Au3WSb in P2_1/m, monoclinic by ML-r²SCAN => heat of formation 0.13 eV/atom
CuAu-type NbIr(101)/orthorhombic Mg2SiO4(010) by ML-r2SCAN+rVV10 with HSE06 band edges (remark: this method failed a lab check) => barrier height Φ_Bn 2.37 eV
Pb(001) in contact with BaO-terminated BaSnO3(001) (cubic perovskite structure) by ML-r2SCAN+rVV10 (remark: this method failed a lab check) => interfacial cleavage energy 0.45 J m-2
amorphous Zr0.28In0.1B0.17S0.45 by ML-r²SCAN (remark: a learned potential made the glass) => static relative permittivity ε_r 20.9
Ti2Pd/BeTe(110) Schottky junction by ML-r²SCAN => interfacial energy σ 0.56 J m-2
amorphous Y0.5Al0.24La0.14Si0.12O1.56 by ML-r²SCAN (remark: a learned potential made the glass) => ΔE_f -3.47 eV/atom
SrTi5O11 in P21/c, interstitial O, in the growth that favours it most by ML-r2SCAN with HSE06 band edges (remark: further charges may be stable) => midgap formation energy 2.25 eV
interface of KxNa1−xTaO3 (x = 0.5) with LaAlxSc1−xO3 (x = 0.25), strained to KNb0.5Sb0.5O3 (001) by an ML model of a dielectric-dependent hybrid + spin-orbit coupling (remark: this method failed a lab check) => CBO (LaAl0.25Sc0.75O3 − K0.5Na0.5TaO3) 2.52 eV
Rb3Cr2V2F13 in I4/mmm by ML-r²SCAN => heat of formation -3.11 eV/atom
NbAu2 on SiGe(110) by ML-r²SCAN => interfacial energy σ 0.97 J m-2
ordered In0.5Al0.5Sb in I-42d, tetragonal, platinum-on-indium substitution (PtIn), under the most favorable growth conditions for the defect by ML-r2SCAN+rVV10 with HSE06 band edges (remark: further charges may be stable) => midgap formation energy 2.68 eV
Mo7P2 in Cmmm by ML-r²SCAN => predicted energy gap 0.00 eV
amorphous W94Ti6 by ML-r²SCAN (remark: a learned potential made the glass) => energy of formation 0.38 eV/atom
manganoquadratite (AgMnAsS3), (001) surface plane by ML-r2SCAN+rVV10 => surface energy per unit area 0.48 J m-2
Y2CoHfO6 in P2_1/c, monoclinic by ML-r2SCAN+U => hole effective mass 8.0 mₑ
LiTlMoCl6 in C2, monoclinic by ML-r2SCAN+U+rVV10 => heat of formation -1.32 eV/atom